Read every value below as a machine-learned estimate of what the stated method would give, not as a calculation or measurement. Some random noise has been added.

As for a complex of one vacancy and one Zn and two Sn on adjoining lattice sites in diamond cubic Si (Fd-3m), the total association energy (energy released when the vacancy and all dopants come together, all species neutral) with ML-predicted HSE06 hybrid DFT comes out at 4.05 eV.
For a defect pair of a Sn substitutional and an interstitial Au atom (Sn_Si–Auᵢ) in diamond cubic silicon (Fd3̄m), we find the ML-predicted HSE06 hybrid DFT binding energy (positive if they attract) (between neutral defects) to be 0.27 eV.
Question: For the complex formed by an interstitial lithium atom and boron incorporated on the germanium sublattice (Li$_{i}$–B$_{Ge}$) in zinc-blende Si$_{0.5}$Ge$_{0.5}$ (atomically ordered alloy), what is the association energy (positive = bound) for neutral defects in ML-predicted HSE06 hybrid DFT? Answer: 1.23 eV.
Next is a substitutional W impurity at the Si site paired with a substitutional Bi impurity at the Si site (W_{Si}–Bi_{Si}) in zincblende SiGe (an ordered alloy), where ML-predicted HSE06 hybrid DFT puts the E_bind (energy cost of separating the pair) for neutral pair from neutral constituents at about 1.6 eV.
Here the binding energy of the complex (positive means attraction) for neutral defects for Ru on Si's site next to interstitial Zr in diamond cubic Si (Fd-3m) is given by ML-predicted HSE06 hybrid DFT as 1.61 eV.
ML-predicted HSE06 hybrid DFT puts the Eb (neutral defects, positive if bound) for the Sr-W pair (Sr_Si–W_i) in zinc-blende SiGe (F-43m, ordered alloy phase) at 2.4 eV.
ML-predicted HSE06 hybrid DFT binding energy E_b (> 0 is attractive) for neutral defects for the Cu_i–Bi_Si complex in zinc-blende GeSi (an ordered alloy): about 0.1 eV.
Entry for Cr on Ge's site next to N on Ge's site in diamond-cubic Ge (Fd-3m): ML-predicted HSE06 hybrid DFT binding energy of the complex (neutral pair from neutral constituents, energy cost of separating the pair) = 2.0 eV.
With ML-predicted HSE06 hybrid DFT, the binding energy of the added interstitial for a cluster of one Mg substituted next to a vacancy in Si (silicon) with the chromium interstitial attached (remark: all defects neutral) is about 2.6 eV.
In the case of Ge on Si's site next to Se on Si's site in diamond cubic Si (Fd-3m), the complex binding energy (neutral defects, energy released on pairing) from ML-predicted HSE06 hybrid DFT is 0.1 eV.
Evaluating the binding energy for neutral defects (positive means attraction) for a complex of a sulfur substitutional on silicon and a sulfur substitutional on germanium in zinc-blende SiGe (F-43m, an ordered alloy) with ML-predicted HSE06 hybrid DFT gives about 2.3 eV.
The ML-predicted HSE06 hybrid DFT functional places the binding energy (> 0 is attractive) for neutral defects for the Fe-Pt pair (Feᵢ–Ptᵢ) in zinc-blende Si₀.₅Ge₀.₅ (an ordered alloy) at 1.12 eV.
According to ML-predicted HSE06 hybrid DFT, the binding energy (positive if they attract) (between neutral defects) for the magnesium–fluorine complex (Mg_{Si}–F_{i}) in zinc-blende SiGe (F-43m, No. 216, ordered alloy structure) equals 1.6 eV.
